Properties predicted by machine learning for known or invented materials.

Calculations on KCrSe2O6 (space group R-3, no. 148) with ML-r2SCAN+U yield an electron eff. mass (ab plane) of 2.3 m_e.
With ML-r2SCAN+rVV10, we obtain for K4TeS (space group P4/mmm, no. 123) an electron eff. mass (ab plane) of 0.4 m_e.
Calculations on CdCaBaTe3 (space group P-3m1, no. 164) with ML-r2SCAN+rVV10 yield an electron eff. mass (ab plane) of 0.3 m_e.
With ML-r²SCAN, we obtain for Fr3Ba2F7 (space group I4/mmm) an electron eff. mass (ab plane) of 0.4 m_e.